Estimates, from a fitted model

# ML-estimated formation enthalpy [eV per atom]; ML-estimated θ_D [K]; ML-estimated incompressibility [GPa]; ML-estimated thermal conductivity [W/(cm K)]
RbCeF4: -4.0, 289, 52, 0.0179
rhombohedral Sn1.98Te0.02Se2.98 (R-3): -0.42, 166, 31.4, 0.0093
BaB2H8: -0.38, 297, 21.7, 0.0310
Ag3(SO4)F: -1.1, 165, 61, 0.0100
Fe1.86Si1.14O4: -2.2, 520, 139, 0.0315
W3Sb7: 0.06, 269, 123, 0.064
Au4SiS4: -0.24, 135, 33.5, 0.0082
Hf5Sb3: -0.68, 212, 114, 0.0414